Crystal	Theory	Remark	Valence offset (film less substrate) [eV]
BaSnO3(100)/RbTmS2(0001) heterostructure	ML-r²SCAN+rVV10 with HSE06 band edges	4f levels left out	-2.37